Estimates, from a fitted model

// triclinic Cu11As6O26 (P-1): ML-estimated fundamental band gap is 2.63 electron-volts
// cubic RbCuF3 (Pm-3m): ML-estimated Debye temperature is 316 kelvin
// WI4: ML-estimated Debye temperature is 93.9 kelvin
// CeCu4Pt (F-43m): ML-estimated Debye temperature is 234 kelvin
// GdC: ML-estimated bulk modulus is 90 GPa
// La6S5: ML-estimated maximum zone-centre phonon frequency is 276 cm⁻¹
// SrTa2Al9Ni2: ML-estimated Debye temperature is 395 kelvin
// ReBr2: ML-estimated enthalpy of formation is -0.44 eV/atom
// Eu3Te0.3Os0.7O7: ML-estimated fundamental band gap is 2.14 electron-volts
// Gd4I6O: ML-estimated atomic volume Ω is 33.2 Å³
// Dy0.1Rb1.2Nb0.9I6: ML-estimated enthalpy of formation is -0.88 eV/atom
// BaLa2Pd0.9Cu0.1O5: ML-estimated fundamental band gap is 1.48 electron-volts
// Mg3Se4Tl2: ML-estimated fundamental band gap is 2.48 electron-volts
// Ta0.63Mo0.37: ML-estimated room-temperature resistivity is 6.0 μΩ-cm
// La2Nb3ClO10: ML-estimated enthalpy of formation is -3.23 eV/atom
// Ti2ZnNiO6: ML-estimated fundamental band gap is 2.69 electron-volts